Rough figures, taken from calculations and perturbed at random

approximate r²SCAN predicts that C migration by the interstitial mechanism in AlN in P63mc (wurtzite, charge -2) (remark: In r2SCAN a form with the displaced host atom further from the guest, or the host further rearranged, lies up to 0.1 eV below the lowest compact form) has a migration barrier (in all three dimensions) of 1.49 eV. approximate r²SCAN gives B migration by the interstitial mechanism in Pt in Fm-3m (fcc) a migration barrier (in all three dimensions) of 1.49 eV. approximate r²SCAN gives V_Ag-mediated Mn_Ag diffusion in Ag in Fm-3m (fcc) a migration barrier (in all three dimensions) of 0.75 eV. approximate HSE gives interstitial Cr (Cr_i) diffusion in Si3N4 in P6_3/m (β-phase, 1+ charge state, unpaired electrons: 5) a migration barrier (along [0 0 1]) of 0.04 eV. approximate r²SCAN gives Mn migration by the interstitial mechanism in AlAs in F-43m (zinc-blende, charge +2, unpaired electrons: 5) a migration barrier (in all three dimensions) of 0.93 eV. approximate r²SCAN gives Zn migration by the vacancy mechanism in Nb in Im-3m (bcc, on Nb's site, paired with a vacancy of Nb) a migration barrier (in all three dimensions) of 0.64 eV. approximate r²SCAN gives P migration by the interstitial mechanism in Al2O3 in R-3c (corundum, charge +5) (remark: r2SCAN's barrier changed by +0.91 eV from the smaller supercell to the larger, so it may not be converged in the cell's size) a migration barrier (in all three dimensions) of 3.5 eV. approximate r²SCAN gives Ar migration by the interstitial mechanism in BN in F-43m (zinc-blende, charge 0) a migration barrier (in all three dimensions) of 1.51 eV. approximate HSE predicts that Au migration by the interstitial mechanism in HfSiO4 in I41/amd (zircon-type, charge +1) has a migration barrier (along [0 0 1]) of 0.12 eV. approximate r²SCAN gives V_Zn-mediated Si_Zn diffusion in ZnSe in F-43m (zinc-blende, neutral charge state) a migration barrier (in all three dimensions) of 2.24 eV. approximate r²SCAN predicts that interstitial Ta (Ta_i) diffusion in Y3Al5O12 in Ia-3d (garnet, 2+ charge state, unpaired electrons: 1) (remark: By the program's test, r2SCAN's top is a crossing of two electronic states, and not a smooth saddle) has a migration barrier (in all three dimensions) of 1.52 eV. approximate HSE gives interstitial N (N_i) diffusion in Ga2O3 in C2/m (β-phase, 3+ charge state) a migration barrier (along [0 1 0]) of 0.9 eV. approximate r²SCAN predicts that Hf migration by the interstitial mechanism in ZrSiO4 in I41/amd (zircon-type, charge +4) has a migration barrier (along [0 0 1]) of 0.75 eV. approximate r²SCAN gives interstitial Mn (Mn_i) diffusion in SnO2 in P4_2/mnm (rutile, 3+ charge state, unpaired electrons: 4) a migration barrier (along [0 0 1]) of 0.69 eV. approximate HSE predicts that interstitial Ni (Ni_i) diffusion in GaAs in F-43m (zinc-blende, neutral charge state) has a migration barrier (in all three dimensions) of 0.58 eV. approximate HSE gives interstitial Ar (Ar_i) diffusion in SnO in P4/nmm (tetragonal, neutral charge state) (remark: The lowest form's or the saddle's largest moves, in the smaller cell and then in HSE06, add up to over 0.8 Å, so HSE06's value is less sure) a migration barrier (within the (0 0 1) plane) of 0.7 eV. approximate r²SCAN gives interstitial Zn (Zn_i) diffusion in YF3 in Pnma (orthorhombic, 2+ charge state) a migration barrier (along [0 1 0]) of 1.69 eV. approximate r²SCAN predicts that interstitial Au (Au_i) diffusion in La2O3 in P-3m1 (hexagonal, 1+ charge state) has a migration barrier (within the (0 0 1) plane) of 0.58 eV. approximate r²SCAN gives V_Ta-mediated Ag_Ta diffusion in TaC in Fm-3m (rock-salt) (remark: The lowest form has the vacancy as far from the guest as the definition allows, so they may repel, and be kept together only by the definition) a migration barrier (in all three dimensions) of 4.26 eV. approximate HSE gives interstitial Ag (Ag_i) diffusion in SrTiO3 in I4/mcm (tetragonal, 1+ charge state) a migration barrier (in all three dimensions) of 1.38 eV. approximate r²SCAN gives interstitial O (O_i) diffusion in BAs in F-43m (zinc-blende, neutral charge state) a migration barrier (in all three dimensions) of 2.15 eV. approximate HSE predicts that V_Si-mediated Al_Si diffusion in SiC in F-43m (3C, 1- charge state) (remark: The program warned of excitonic_instability at the lowest form or on the highest hop, so an electronic state may not be the lowest; At the highest saddle the closed shell isn't the lowest electronic state; If the spin changes on the way, to 2 unpaired electrons, the barrier in r2SCAN could be as low as 4.79 eV; If the spin changes on the way, to 2 unpaired electrons, the barrier in HSE06 could be as low as 5.42 eV) has a migration barrier (in all three dimensions) of 6.57 eV. approximate HSE predicts that interstitial F (F_i) diffusion in GaP in F-43m (zinc-blende, 1- charge state) has a migration barrier (in all three dimensions) of 1.59 eV.